Predictions of a model fitted to DFT for real and hypothetical materials:

ML-HSE run on RbLaMnWO6 [P21], (100) surface, from the bulk band edges finished: ionization energy = 3.68 eV
ML-HSE run on LaCoF7 [P21/c], (100) surface, from the bulk band edges finished: ionization energy = 10.88 eV
ML-HSE run on La₂MgO₃F₂ [Cccm], (131) surface, from the bulk band edges finished: ionization energy = 6.40 eV
ML-HSE run on Ba₁₀(AsO₄)₆S [P3̄], (0001) surface, from the bulk band edges finished: ionization energy = 4.66 eV
ML-r2SCAN+rVV10 run on Cs₂Bi₂Ta₂WO₁₂ [C2/m], (401̄) surface, from the bulk band edges finished: ionization energy = 6.27 eV
ML-HSE run on NaZnAsO4 [Pnma], (210) surface, from the bulk band edges finished: ionization energy = 8.26 eV
ML-r²SCAN run on CaTiTeO₆ [P312], (0001) surface, from the bulk band edges finished: ionization energy = 5.74 eV
ML-HSE run on Sr₂Nb₂O₅ [P1̄], (001) surface, from the bulk band edges finished: ionization energy = 2.76 eV
ML-HSE run on LiAsTeO₆ [P3̄1c], (0001) surface, from the bulk band edges finished: ionization energy = 8.81 eV
ML-HSE run on Ge3TeSe2 [P3m1], (11-20) surface, from the bulk band edges finished: ionization energy = 4.82 eV
ML-r²SCAN run on GaTh₃N₅ [P4/ncc], (112) surface, from the bulk band edges finished: ionization energy = 3.33 eV
ML-r2SCAN+U run on SrNd₂Ni₂S₂O₁₂ [R3̄], (101̄4) surface, from the bulk band edges (remark: 4f levels left out) finished: ionization energy = 6.87 eV
ML-r2SCAN+U run on BaSnO₃ [P6₃/mmc], (213̄0) surface, from the bulk band edges finished: ionization energy = 6.18 eV
ML-r2SCAN+rVV10 run on KGaTe₂ [I4̄2d], (101) surface, from the bulk band edges finished: ionization energy = 4.48 eV
ML-r2SCAN+U run on HgRhF₄·2H₂O [C2/c], (101̄) surface, from the bulk band edges finished: ionization energy = 6.19 eV
ML-HSE run on CdCN₂ [P6₃/mmc], (303̄1) surface, from the bulk band edges finished: ionization energy = 5.94 eV
ML-r²SCAN run on Tl₂S₃ [Cmc2₁], (101) surface, from the bulk band edges finished: ionization energy = 4.76 eV
ML-r²SCAN run on Ca₄ZnO₅ [R3m], (112̄0) surface, from the bulk band edges finished: ionization energy = 4.00 eV
ML-HSE run on BaAl₂P₄ [Fddd], (001) surface, from the bulk band edges finished: ionization energy = 3.32 eV
ML-HSE run on Tb2CuPt4O12 [P-1], (010) surface, from the bulk band edges (remark: 4f levels left out) finished: ionization energy = 6.88 eV
ML-HSE run on Sr2CoWO6 [C2/m], (001) surface, from the bulk band edges finished: ionization energy = 4.39 eV
ML-HSE run on Mg₃CaF₈ [Cm], (010) surface, from the bulk band edges finished: ionization energy = 9.96 eV
ML-r2SCAN+rVV10 run on BaLaAgTe₂S [Cmcm], (130) surface, from the bulk band edges finished: ionization energy = 4.44 eV
ML-HSE run on SeO₃ [R3̄c], (0001) surface, from the bulk band edges finished: ionization energy = 10.37 eV
ML-r²SCAN run on GaP [P6₃mc], (112̄0) surface, from the bulk band edges finished: ionization energy = 5.36 eV
ML-r²SCAN run on Pb₂WO₅ [C2/m], (111̄) surface, from the bulk band edges finished: ionization energy = 5.50 eV
ML-r2SCAN+rVV10 run on Sr₄Bi₂Se [I4̄2d], (102) surface, from the bulk band edges finished: ionization energy = 3.53 eV
ML-HSE run on Ba₂ZrTe₄ [Pbam], (201) surface, from the bulk band edges finished: ionization energy = 4.31 eV
ML-r²SCAN run on Ba3Yb2MoSO12 [P-3m1], (0001) surface, from the bulk band edges finished: ionization energy = 4.70 eV
ML-r²SCAN run on K₂YHf₂O₂N₃ [R3̄m], (0001) surface, from the bulk band edges finished: ionization energy = 1.72 eV
ML-HSE run on Ag₂CdSiSe₂S₂ [C2], (101) surface, from the bulk band edges finished: ionization energy = 6.16 eV
ML-r2SCAN+U run on NaAuF6 [Pnma], (011) surface, from the bulk band edges finished: ionization energy = 9.99 eV